At the ML-r²SCAN level, Fe1 Lu3 O7 [Pm, monoclinic] shows a CB1–CB2 separation within the CBM spin channel of 0.04 eV. According to ML-r²SCAN+rVV10, C12H32Br2MoO10 [P-1, triclinic] has a CB1–CB2 separation within the CBM spin channel of 0.01 eV.